Estimated by a model fitted to DFT

## ZrO2 (P21/c), interstitial Cr diffusion, monoclinic, charge +6
ML-estimated r2SCAN results
energy barrier for diffusion (excluding formation): 2.15 eV

## SiC, Sn on Si moving with a neighbouring V_Si, q = +1, 4H
surrogate r2SCAN results
long-range migration barrier: 6.35 eV

## AlN, Fe on Al moving with a neighbouring V_Al, q = -4, wurtzite
ML-predicted r2SCAN results
migration barrier: 2.27 eV